Surrogate-model predictions (not calculations):

ML-r²SCAN with HSE06 band edges run on ZrZn on a CdSe(000-1) substrate (remark: this method failed a lab check) finished: electron barrier = 0.1 eV
ML-r²SCAN with HSE06 band edges run on LaIr5 on a Si(001) substrate (remark: this method failed a lab check) finished: electron barrier = 0.5 eV